ML estimates (not calculations).

According to ML-r²SCAN, the dilute limit of Ca doping in Ti [P6$_3$/mmc] has a solution energy referenced to the solute's elemental chemical potential of 2.17 eV.